# Estimates from a network trained on simulations for real and hypothetical materials (not calculations)

When MoSSe monolayer (S side down) contacted by Fe(100) is calculated with ML-r²SCAN+rVV10, the rigid work of separation is 1.8 J/m^2.
We ran ML-r²SCAN+rVV10 on BiOI monolayer contacted by Ir(110) and found that its rigid work of separation is 1.0 J/m^2.
When HfS$_{2}$ monolayer contacted by CoSi$_{2}$(110) is calculated with ML-r²SCAN+rVV10, the rigid work of separation is 0.5 J/m^2.
When WSSe monolayer (Se side down) contacted by Ti$_{2}$CCl$_{2}$ is calculated with ML-r²SCAN+rVV10, the rigid work of separation is 0.3 J/m^2.
When MoS$_{2}$ monolayer contacted by NbC(100) is calculated with ML-r²SCAN+rVV10, the rigid work of separation is 0.7 J/m^2.
When monolayer WSSe (Se side down) on Tl(10-10) is calculated with ML-r²SCAN+rVV10, the rigid work of separation is 0.4 J/m^2.
When WSi$_{2}$N$_{4}$ monolayer contacted by TiS$_{2}$ is calculated with ML-r²SCAN+rVV10, the rigid work of separation is 0.3 J/m^2.
We ran ML-r²SCAN+rVV10 on antimonene monolayer contacted by AuIn$_{2}$(111) and found that its rigid work of separation is 0.6 J/m^2.
When monolayer SnO on Nb(110) is calculated with ML-r²SCAN+rVV10, the rigid work of separation is 1.6 J/m^2.
We ran ML-r²SCAN+rVV10 on PtSe$_{2}$ monolayer contacted by TiTe$_{2}$ and found that its rigid work of separation is 0.3 J/m^2.
We ran ML-r²SCAN+rVV10 on ZrS$_{2}$ monolayer contacted by As(0001) and found that its rigid work of separation is 0.3 J/m^2.
When monolayer SnS on Cu(110) is calculated with ML-r²SCAN+rVV10, the rigid work of separation is 1.4 J/m^2.
We ran ML-r²SCAN+rVV10 on GaSe monolayer contacted by graphite and found that its rigid work of separation is 0.3 J/m^2.
When PtSe$_{2}$ monolayer contacted by HfSiS is calculated with ML-r²SCAN+rVV10, the rigid work of separation is 0.3 J/m^2.
When GeS monolayer contacted by ZrTe$_{2}$ is calculated with ML-r²SCAN+rVV10, the rigid work of separation is 0.3 J/m^2.
We ran ML-r²SCAN+rVV10 on monolayer GaS on Pb(111) and found that its rigid work of separation is 0.3 J/m^2.
When PbI$_{2}$ monolayer contacted by Re(0001) is calculated with ML-r²SCAN+rVV10, the rigid work of separation is 0.7 J/m^2.
We ran ML-r²SCAN+rVV10 on GaS monolayer contacted by CoSi$_{2}$(111) and found that its rigid work of separation is 0.3 J/m^2.
We ran ML-r²SCAN+rVV10 on monolayer MoSe2 on Tl(0001) and found that its rigid work of separation is 0.5 J/m^2.
We ran ML-r²SCAN+rVV10 on PtS$_{2}$ monolayer contacted by 1T-TaSe$_{2}$ and found that its rigid work of separation is 0.3 J/m^2.
We ran ML-r²SCAN+rVV10 on antimonene monolayer contacted by Td-WTe$_{2}$ and found that its rigid work of separation is 0.2 J/m^2.
When monolayer Bi2Se3 on TiTe2 is calculated with ML-r²SCAN+rVV10, the rigid work of separation is 0.3 J/m^2.
We ran ML-r²SCAN+rVV10 on InSe monolayer contacted by Cr(110) and found that its rigid work of separation is 4.0 J/m^2.
When antimonene monolayer contacted by Nb(100) is calculated with ML-r²SCAN+rVV10, the rigid work of separation is 4.8 J/m^2.
When MoTe$_{2}$ monolayer contacted by Fe(100) is calculated with ML-r²SCAN+rVV10, the rigid work of separation is 1.2 J/m^2.
We ran ML-r²SCAN+rVV10 on monolayer SnSe on Pb(100) and found that its rigid work of separation is 0.5 J/m^2.
When Bi$_{2}$Se$_{3}$ monolayer contacted by Pd(100) is calculated with ML-r²SCAN+rVV10, the rigid work of separation is 2.3 J/m^2.
We ran ML-r²SCAN+rVV10 on GeSe monolayer contacted by ZrSiSe and found that its rigid work of separation is 0.3 J/m^2.
When SnSe$_{2}$ monolayer contacted by Sn(100) is calculated with ML-r²SCAN+rVV10, the rigid work of separation is 0.7 J/m^2.
When InSe monolayer contacted by Cu(100) is calculated with ML-r²SCAN+rVV10, the rigid work of separation is 0.9 J/m^2.
We ran ML-r²SCAN+rVV10 on monolayer PtTe2 on Pb(110) and found that its rigid work of separation is 0.6 J/m^2.
We ran ML-r²SCAN+rVV10 on PdSe$_{2}$ monolayer contacted by ZrC(100) and found that its rigid work of separation is 1.3 J/m^2.